Estimated by a model fitted to DFT

estimated HSE predicts that the Ge_C–V_C complex in 4H-SiC has an association energy for Ge_C^{×} + V_C′′ → (Ge_C–V_C)′′ (isolated defects minus complex) of 1.33 eV.
ML-HSE gives the Fe_Zr–Li_Zr complex in ordered Hf0.5Zr0.5O2 (Pc) (an ordered alloy) an association energy for neutral pair from neutral constituents (isolated defects minus complex) of 0.63 eV.